Estimates for ideal, clean interfaces

Task: estimate the surrogate r2SCAN+rVV10 result for a TaN(11-20) [P-6m2]/orthorhombic Ag2SO4(001) junction (remark: this method failed a lab check: work of separation).
Answer: work of separation 2.35 J/m2

Task: estimate the surrogate r2SCAN+rVV10 result for a cubic Al(111)/cubic Rh(100) junction.
Answer: work of separation 5.33 J/m2

Task: estimate the surrogate r2SCAN+rVV10 result for a tetragonal ThOTe(001)/rhombohedral LiCoO2(10-14) junction.
Answer: work of separation 0.51 J/m2

Q: What does surrogate r2SCAN+rVV10 give for I41md NbP(103) on Fm-3m ZrB12(110)?
A: The work of separation is 2.7 J/m2.